Neural-network predictions (not simulated directly):

With ML-HSE06+D3, we obtain for BaPt₂S₃ [P4₁2₁2, #92] a predicted bandgap energy of 2.2 eV.